Approximate values: calculated results with some random noise added.

For the binding energy (positive if they attract) (C_O(+4) + Sn_In(+1) → C_O–Sn_In(+5)) of the (C_O–Sn_In) defect complex in cubic In2O3 (remark: C_O–Sn_In(+5) may not be converged; the host may rearrange around C_O(+4)), approximate HSE06 hybrid DFT yields about -1.2 eV.
When largely disordered MoSr on amorphous hafnium oxide, with 7 interfacial O atoms per nm² (remark: a learned potential made the glass) is treated with approximate r2SCAN meta-GGA, the unrelaxed work of separation is about 2.84 J/m².
In this work, the segregation energy (from the interior of In0.25Ga0.75N) for the In0.25Ga0.75N/GaN(0001) heterostructure with an interfacial N atom replaced by Sb (incorporated dose: 2.85x10^14 at/cm2) at the approximate r2SCAN meta-GGA level is -0.1 eV.
We report the approximate r2SCAN meta-GGA partition energy (inside Ge less inside Si) for B_Ge or B_Si at the Ge/Si(001) interface (incorporated dose: 1.69x10^14 at/cm2) as -0.30 eV.
In approximate r2SCAN meta-GGA, the energy relative to the main interface site (in place of Ge, in the first atomic layer of Ge) associated with P_Ge or P_Si at the Ge/Si(110) interface (incorporated dose: 1.59x10^14 at/cm2) is 0.02 eV.
The table lists the approximate r2SCAN meta-GGA migration barrier (along [1 0 0]) for Co migration by the interstitial mechanism in HfZrO4 (Pc, ordered ferroelectric, charge +3) (remark: At the highest saddle the closed shell isn't the lowest electronic state; If the spin changes on the way, to 2 unpaired electrons, the barrier in r2SCAN in the smaller cell could be as low as 3.18 eV; If the spin changes on the way, to 4 unpaired electrons, the barrier in r2SCAN could be as low as 2.86 eV; If the spin changes on the way, to 4 unpaired electrons, the barrier in HSE06 could be as low as 2.88 eV) as about 3.72 eV.
Approximate r²SCAN+rVV10 with HSE06 band edges hole barrier from the lower sheet into the upper for a boron nitride/lanthanum oxybromide van der Waals heterostructure (remark: this method failed a lab check: barrier for holes): -1.4 eV.
The table lists the approximate HSE06 hybrid DFT transition level below conduction band (+1/0) for the (Mg_Al–V_O) defect complex in rhombohedral LaAlO3 as about 1.71 eV.
The approximate r²SCAN+rVV10 with HSE06 band edges result for the valence offset (film less substrate) of the cubic magnesium germanide (110)/orthorhombic perovskite yttrium scandate (100) heterojunction is about 4.04 eV.
What does approximate r²SCAN+rVV10 with HSE06 band edges give for the electron barrier of the vanadium diselenide/ML lead iodide junction (remark: this method failed a lab check: a barrier's change between two contacts, against spectra)? about 1.0 eV.
If you need the segregation energy per defect for a Cu Σ11(113) GB with a vacancy at the compressed site (2× supercell), approximate r²SCAN (Ansatz, relaxing) gives about 0.00 eV.
In the case of largely disordered HfPt on amorphous alumina, with 7 interfacial O atoms per nm² (remark: a learned potential made the glass), the unrelaxed work of separation from approximate r2SCAN meta-GGA is 3.49 J/m².
If approximate r2SCAN meta-GGA is used for migration of the As interstitial in hexagonal La2O3 (q = -1) (remark: The lowest form's or the saddle's largest moves, in the smaller cell and then in HSE06, add up to over 0.8 Å, so HSE06's value is less sure), the resulting upper bound on the migration barrier (in all three dimensions) is about 0.64 eV.
Within approximate r2SCAN meta-GGA, the migration barrier (along [0 1 0]) for Ca migration by the interstitial mechanism in YF3 (Pnma, orthorhombic, charge +2) comes to 0.11 eV.
In approximate PBE0, the transition level above valence band (0/-1) associated with Mg on Zr's site next to Mg on Zr's site in monoclinic ZrO2 (P21/c) (remark: the host may rearrange around Mg_Zr–Mg_Zr(0); the host may rearrange around Mg_Zr–Mg_Zr(-1)) is about 1.54 eV.
Note on P4/mmm TiAl(110) on P-3m1 CaZn2As2(10-11) (remark: this method failed a lab check: a barrier's change between two metals on one substrate): electron barrier with approximate r²SCAN+rVV10 with HSE06 band edges is about 0.41 eV.
